Calculated results with some random noise added

4H-silicon carbide, P_{C}-v_{C} complex by approximate HSE06 hybrid DFT -> binding energy (positive if they attract) (P_C(+1) + v_C(0) → P_C–v_C(+1)) 0.99 eV
baddeleyite-type hafnia, Sr_{Hf}-v_{O} complex by approximate HSE06 hybrid DFT (remark: at or just beyond a band edge in HSE06) -> transition level above valence band (-2/-3) 5.82 eV
gallium nitride, Be_{Ga}-Fe_{Ga} complex by approximate HSE06 hybrid DFT -> binding energy (positive if they attract) (Be_Ga(0) + Fe_Ga(0) + h⁺ → Be_Ga–Fe_Ga(+1)) 0.5 eV
θ-aluminum oxide, F_{O}-Hf_{Al} complex by approximate HSE06 hybrid DFT -> binding energy (positive if they attract) (F_O(0) + Hf_Al(-1) → F_O–Hf_Al(-1)) 1.78 eV
diamond cubic Si (space group Fd-3m), N on Si's site next to Te on Si's site by approximate HSE06 hybrid DFT -> binding energy (positive if they attract) (N_Si(0) + Te_Si(+1) → N_Si–Te_Si(+1)) 2.75 eV
antiferrodistortive STO, Sc_{Ti}-v_{Sr} complex by approximate HSE06 hybrid DFT (remark: sensitive to the host's soft mode; the perfect host can distort, which the reference lacks; the host may rearrange around Sc_Ti–v_Sr(0); the host may rearrange around v_Sr(0)) -> binding energy (positive if they attract) (Sc_Ti(-1) + v_Sr(0) + h⁺ → Sc_Ti–v_Sr(0)) 0.77 eV
cubic diamond (carbon), Mg_{C}-C_{i} complex by approximate HSE06 hybrid DFT (remark: Mg_C–C_i(+2) has rearranged away from the named sites; Mg_C–C_i(+1) has rearranged away from the named sites) -> transition level above valence band (+2/+1) 2.18 eV
HZO (space group Pc, monoclinic), Ga_{Hf}-Ti_{Hf} complex, ordered alloy by approximate HSE06 hybrid DFT -> transition level above valence band (-1/-2) 3.8 eV
β-gallium(III) oxide, In_{Ga}-Mg_{Ga} complex by approximate HSE06 hybrid DFT -> binding energy (positive if they attract) (In_Ga(0) + Mg_Ga(-1) → In_Ga–Mg_Ga(-1)) 0.05 eV
alpha-quartz SiO2 (space group P3221), interstitial Na by approximate HSE06 hybrid DFT (remark: the host may rearrange around Na_i(-1)) -> transition level above valence band (+1/-1) 6.55 eV
cubic indium(III) oxide, C_{O}-Ge_{In} complex by approximate HSE06 hybrid DFT (remark: the host may rearrange around C_O–Ge_In(+5); C_O–Ge_In(+5) may not be converged) -> transition level above valence band (+5/+3) 1.32 eV
anatase (titanium dioxide), N_{O}-H_{i} complex by approximate HSE06 hybrid DFT (remark: N_O–H_i(+6) may not be converged) -> transition level above valence band (+6/0) 2.38 eV